Estimated by a model fitted to DFT

compound & theory & remark & work per unit area to separate the interface into two free surfaces [J m-2] \\
\hline
Fd-3m Ge(110) on P3121 Se(10-10) & ML-r2SCAN+rVV10 & - & 0.7 \\
kagome CoSn(20-21) with a fcc copper(100) overlayer & ML-r2SCAN+rVV10 & - & 2.8 \\
orthorhombic YGe$_{3}$(010) with a titanium disilicide (010) [Cmcm] overlayer & ML-r2SCAN+rVV10 & - & 2.9 \\
tetragonal BaCu$_{2}$O$_{2}$(001) with an orthorhombic cesium lead bromide (010) overlayer & ML-r2SCAN+rVV10 & - & 0.9 \\
cubic lead telluride (100) with a rhombohedral Ga$_{3}$PO$_{7}$(11-20) overlayer & ML-r2SCAN+rVV10 & - & 1.5 \\
rhombohedral Ba$_{2}$PCl(0001) with a tetragonal iron platinum (101) overlayer & ML-r2SCAN+rVV10 & this method failed a lab check: work of separation & 0.7 \\
rhombohedral Ba$_{3}$W$_{2}$O$_{9}$(01-12) with a fcc copper(110) overlayer & ML-r2SCAN+rVV10 & this method failed a lab check: work of separation & 0.8 \\
cubic SrTl(100) with a cubic HfRu(110) overlayer & ML-r2SCAN+rVV10 & - & 2.2 \\
cubic cesium lead bromide (110) with a hexagonal zirconium(0001) overlayer & ML-r2SCAN+rVV10 & this method failed a lab check: work of separation & 1.4 \\
AlB2-type ytterbium disilicide (10-11) with a NaTl-type LiGa(111) overlayer & ML-r2SCAN+rVV10 & - & 1.1 \\
rhombohedral antimony(0001) with a cubic AuZn(111) overlayer & ML-r2SCAN+rVV10 & - & 1.1 \\
Pm-3n V3Ge(100) on I4/mcm Hf2Si(001) & ML-r2SCAN+rVV10 & - & 4.4 \\
tetragonal Sr$_{4}$P$_{2}$O(001) with a cubic SrPd$_{2}$(100) overlayer & ML-r2SCAN+rVV10 & this method failed a lab check: work of separation & 1.5 \\
bcc tantalum(110) with a cubic zirconium carbide (100) overlayer & ML-r2SCAN+rVV10 & - & 3.6 \\
D022 NbGa$_{3}$(101) with an orthorhombic ZrPtGe(100) overlayer & ML-r2SCAN+rVV10 & - & 3.6 \\
Im-3m Fe(110) on Cmce P(010) & ML-r2SCAN+rVV10 & this method failed a lab check: work of separation & 3 \\
hexagonal hafnium(10-10) with a trigonal hafnium ditelluride (0001) overlayer & ML-r2SCAN+rVV10 & - & 1.6 \\
Fm-3m Pd(111) on F-43m GaAs(111)A & ML-r2SCAN+rVV10 & this method failed a lab check: work of separation & 2.5 \\
orthorhombic KAs(001) with a trigonal dititanium oxide (10-10) overlayer & ML-r2SCAN+rVV10 & this method failed a lab check: work of separation & 2.1 \\
Fd-3m ScNi2(111) on P4/nmm LaCuOSe(102) & ML-r2SCAN+rVV10 & this method failed a lab check: work of separation & 1.6 \\
tetragonal Ca$_{4}$Sb$_{2}$O(001) with a fcc gold(100) overlayer & ML-r2SCAN+rVV10 & this method failed a lab check: work of separation & 1.5 \\
P6/mmm LaZn5(0001) on R-3m Ba2PCl(0001) & ML-r2SCAN+rVV10 & this method failed a lab check: work of separation & 0.5 \\
tetragonal iron platinum (101) with a cubic tetrairon nitride (111) overlayer & ML-r2SCAN+rVV10 & - & 5.1 \\
orthorhombic Nb$_{2}$B$_{3}$(010) with an orthorhombic trinickel boride (001) overlayer & ML-r2SCAN+rVV10 & - & 5.1 \\
cubic zinc selenide (111)A with a hexagonal Pt$_{2}$Si$_{3}$(0001) overlayer & ML-r2SCAN+rVV10 & this method failed a lab check: work of separation & 1.2 \\
body-centered tetragonal indium(110) with a cubic cobalt disilicide (111) overlayer & ML-r2SCAN+rVV10 & - & 1.9 \\
Fm-3m K2SnCl6(100) on Fm-3m Ar(100) & ML-r2SCAN+rVV10 & - & 0.1 \\
P42/mnm RuO2(100) on Pm-3m ZrRu(100) & ML-r2SCAN+rVV10 & - & 5.3 \\
hexagonal ruthenium(0001) with an orthorhombic Ta$_{5}$B$_{6}$(010) overlayer & ML-r2SCAN+rVV10 & - & 6.7 \\
P6422 TaSi2(10-10) on P6222 TaGe2(10-10) & ML-r2SCAN+rVV10 & - & 4 \\
orthorhombic platinum monogermanide (011) with a FeB-type zirconium monogermanide (001) overlayer & ML-r2SCAN+rVV10 & - & 1.9 \\
emplectite BiCuS$_{2}$(100) with a cubic lead telluride (111) overlayer & ML-r2SCAN+rVV10 & - & 0.4 \\